We used a machine-learned model to estimate what the named method would give for every value below; these are not calculations or measurements. Some random noise has been added.

Property: interfacial work of separation; system: the Mg(0001)/B-ended ScB2(11-21) (aluminium diboride structure) boundary decorated with 6.4 atoms/nm² of Cr (remark: this method has passed no lab check, and failed one on pairs that react); surrogate r2SCAN+rVV10 value: 2.13 J/m².
Going by surrogate r2SCAN, the separation energy per unit area (after relaxation, impurity kept on the side that minimizes the energy) for an overlayer of TiAl(101) on anti-rutile-type Ti2N(101) with 7.0 atoms/nm² of Ti at the buried interface (remark: not checked against measurements) should be 3.6 J/m2.
This section concerns an interface holding H at an areal density of 7.4 nm^-2 between In(101) and TiSi-ended Ti5Si3(10-11) (Mn5Si3 structure) (remark: not checked against measurements), whose relaxed work of separation in surrogate r2SCAN is 1.3 J/m2.
The short answer is that the surrogate r2SCAN relaxed film-substrate work of separation for Sb(0001) on C-ended ζ-Fe2N-type W2C(110) with P impurities at 2.5e14 cm⁻² between them (remark: not checked against measurements) is 0.88 J/m2.
Note that the surrogate r2SCAN+rVV10 relaxed adhesion energy (work per area to split the interface, minimized over which surface keeps the impurity) for Pt(001) in contact with monoclinic tungsten trioxide-type WO3(010) across an interface containing B at 10.8 atoms per nm² (remark: this method failed a lab check: a work of adhesion's change between two substrates) is 1.2 J/m2.
Within the surrogate r2SCAN approximation, the relaxed work of separation (impurity left on the energetically preferred surface) for the Rh(001)/tetragonal zirconia-type HfO2(001) stack with a sheet density of 1.3e15 B atoms per cm² between the layers (remark: not checked against measurements) takes the value 1.4 J/m2.
Using surrogate r2SCAN, we find that the film-substrate work of separation (including relaxation, with the impurity remaining on the surface where it is more stable) for the Al(111)-on-HfC(110) (rock salt structure) interface carrying B at an areal density of 8.8 nm^-2 (remark: not checked against measurements) is about 1.5 J/m².
Modelling the Sn(100)/Mo-ended SrMoO3(001) (cubic perovskite structure) boundary decorated with H impurities at 3.2e14 cm⁻² (remark: not checked against measurements) with surrogate r2SCAN, one finds that the relaxed film-substrate work of separation is 0.4 J/m2.
